Estimates, from a fitted model

Columns: ML-estimated bandgap [electron volts]; ML-estimated shear modulus [GPa]; ML-estimated bulk modulus K [gigapascals]; ML-estimated formation energy [eV/atom]
Cu4As2Br3: 1.71 15.1 35.9 -0.36
SmCaPO: 2.02 52 89 -2.59
Na0.2Tl3.8SnTe3: 0.37 14.6 28.6 -0.32
Ti0.75Sn0.25O2: 3.19 104 206 -2.92
Y0.01In0.99SnTe3: 0.71 12.7 28.7 -0.29
AlZn3MoInO9: 3.18 54 139 -2.14
Fe0.9Ni0.1AgSe2: 0.29 14.4 44.5 -0.29
Ta4ZnFeAs2O17: 2.96 51 127 -2.40